compound  space group  system  theory  ionization energy [eV]
Sb2Te4As4Se2S3  P1  (011) face  ML-r2SCAN  5.34
ZrSe3O8  P-3m1  (0001) surface  ML-r2SCAN  6.67